Learned estimates of DFT results for known or invented materials (not first-principles results).

[ML-r2SCAN+rVV10 with HSE06 band edges] CuAu(101)/Zr-terminated SrZrO3(101) (orthorhombic perovskite structure): n-type Schottky barrier = 2.3 eV
[ML-r2SCAN+rVV10 with HSE06 band edges] Cr(110) on Sc2Si2O7(111) (thortveitite structure): n-type Schottky barrier = 1.8 eV
[ML-r2SCAN+rVV10 with HSE06 band edges] Ag(001)/AlN(10−10) (wurtzite structure): n-type Schottky barrier = 3.1 eV
[ML-r2SCAN+rVV10 with HSE06 band edges] Mo(110) on In2O3(01−12) (corundum structure): n-type Schottky barrier = -0.6 eV
[ML-r2SCAN+rVV10 with HSE06 band edges] W(110) on Sr-ended SrSnO3(010) (orthorhombic perovskite structure): n-type Schottky barrier = -0.2 eV
[ML-r2SCAN+rVV10 with HSE06 band edges] Pt3Sn(111)/TiO2(001) (brookite structure): n-type Schottky barrier = 0.9 eV
[ML-r2SCAN+rVV10 with HSE06 band edges] Pd(111)/YTaO4(−111) (M′-fergusonite structure): n-type Schottky barrier = 2.5 eV
[ML-r2SCAN+rVV10 with HSE06 band edges] Be(0001)/ZrO2(111) (baddeleyite structure): n-type Schottky barrier = 1.3 eV